Surrogate-model predictions

3C-SiC, Fe(i), q = +3
functional: ML-r2SCAN
diffusion barrier: 2.9 eV